Estimated by a model fitted to DFT

## LaH2(111) (Fm-3m)/In4Sn3O12(001) (P-1) stack
ML-estimated r²SCAN+rVV10 results
remark: this method failed a lab check: work of separation
work of separation W_sep: 2.85 J/m²

## VIr3(100) (Pm-3m)/Cu3Sn(001) (Pmmn) stack
ML-estimated r²SCAN+rVV10 results
work of separation W_sep: 3.97 J/m²

## Cu3Al(001) (Pmmn)/NbIr(101) (P4/mmm) stack
ML-estimated r²SCAN+rVV10 results
work of separation W_sep: 3.76 J/m²

## Pt(001) deposited on TiO2(110) (rutile type)
ML-estimated r²SCAN+rVV10 results
remark: this method failed a lab check: a work of adhesion's change between two substrates
work of separation W_sep: 1.12 J/m²

## Fm-3m CoSi2(110) on Fm-3m CdF2(111)
ML-estimated r²SCAN+rVV10 results
remark: this method failed a lab check: work of separation
work of separation W_sep: 0.92 J/m²

## RuAl(110) on MgF2(110) (rutile structure)
ML-estimated r²SCAN+rVV10 results
remark: this method failed a lab check: a work of adhesion's change between two substrates
work of separation W_sep: 0.62 J/m²

## Cu2ZnSnS4(001) (I-4)/La2Sn2O7(100) (Fd-3m) stack
ML-estimated r²SCAN+rVV10 results
work of separation W_sep: 2.21 J/m²

## ZnSnSb2(100) (I-42d)/InSb(100) (F-43m) stack
ML-estimated r²SCAN+rVV10 results
work of separation W_sep: 1.15 J/m²

## Cu(100) (Fm-3m)/RbHoS2(0001) (R-3m) stack
ML-estimated r²SCAN+rVV10 results
remark: this method failed a lab check: work of separation
work of separation W_sep: 0.32 J/m²

## Hf3AlN(010) (Cmcm)/ScVO4(101) (I41/amd) stack
ML-estimated r²SCAN+rVV10 results
remark: this method failed a lab check: work of separation
work of separation W_sep: 3.18 J/m²

## SrAg5(10-10) (P6/mmm)/PbO(100) (Pbcm) stack
ML-estimated r²SCAN+rVV10 results
remark: this method failed a lab check: work of separation
work of separation W_sep: 0.7 J/m²

## F-43m ZnSe(110) on Ia-3 La2O3(110)
ML-estimated r²SCAN+rVV10 results
work of separation W_sep: 1.19 J/m²